## CuAu(101) on La2O3(0001) (A-type sesquioxide structure)
ML-r2SCAN+rVV10 results
remark: this method failed a lab check
work of adhesion (at most twice the metal's surface energy): 0.91 J/m²

## Sc₆Te₃Se₂ (R3̄m, #166)
ML-r2SCAN+rVV10 results
elastic constant (C13): 51 GPa

## Ba₄La₈Gd₈O₂₉ (P2, #3)
ML-r2SCAN+U results
volume: 16.4 Å³ per atom

## Ta3Ti4Fe3GeRu (Pnma)
ML-r²SCAN results
transverse sound speed: 2.99 km/s